# Surrogate-model predictions for real and hypothetical materials

Compound, Space group, System, Theory, Remark, Formation energy at the VBM for charge state -1 [eV]
MgCN2, P63/mmc, "Sm on Mg's site, in the growth that favours it most", ML-r2SCAN with HSE06 band edges, further charges may be stable, 6.75
Cu₂Al₂Te₃S, C2, "F(S), in the growth environment that most promotes this defect", ML-r2SCAN+rVV10 with HSE06 band edges, further charges may be stable, 3.68
Hg₂BeTe₃, Cmc2₁, "Li(Be), in the growth environment that most promotes this defect", ML-r2SCAN+rVV10 with HSE06 band edges, further charges may be stable, 0.65
LuBiO₃, Pnma, "Sc(Lu), in the growth environment that most promotes this defect", ML-r2SCAN with HSE06 band edges, further charges may be stable, 3.67
AgCrO₂, I4̄2d, "V(Ag), in the growth environment that most promotes this defect", ML-r2SCAN with HSE06 band edges, further charges may be stable, 1.67
Bi₂O₃, Pccn, "F(O), in the growth environment that most promotes this defect", ML-r2SCAN with HSE06 band edges, further charges may be stable, 3.83
GaP, P6₃mc, "P(Ga), in the growth environment that most promotes this defect", ML-r2SCAN with HSE06 band edges, further charges may be stable, 3.86
AlTaO₄, I4₁md, "Hᵢ, in the growth environment that most promotes this defect", ML-r2SCAN with HSE06 band edges, further charges may be stable, 5.72
CaAl₄S₇, Pmn2₁, "Si(Al), in the growth environment that most promotes this defect", ML-r2SCAN with HSE06 band edges, further charges may be stable, 4.71
LiYO2, I-42d, "interstitial H, in the growth that favours it most", ML-r2SCAN with HSE06 band edges, further charges may be stable, 5.47
Fe₂HgCaS₄, I4̄2m, "V(Ca), in the growth environment that most promotes this defect", ML-r2SCAN with HSE06 band edges, further charges may be stable, 2.20
cubic Dy₂O₃, -, "N(O), in the growth environment that most promotes this defect", ML-r2SCAN with HSE06 band edges, further charges may be stable, 4.38
AgCuInGaTe₄, I4̄, "Au(In), in the growth environment that most promotes this defect", ML-r2SCAN+rVV10 with HSE06 band edges, further charges may be stable, 1.19
SiS₂, Ibam, "Cu(Si), in the growth environment that most promotes this defect", ML-r2SCAN+rVV10 with HSE06 band edges, further charges may be stable, 3.78
Bi₂MgSe₄, R3̄m, "Hᵢ, in the growth environment that most promotes this defect", ML-r2SCAN+rVV10 with HSE06 band edges, further charges may be stable, 2.64
Al₈SbAs₇, F4̄3m, "C(As), in the growth environment that most promotes this defect", ML-r2SCAN with HSE06 band edges, further charges may be stable, 1.97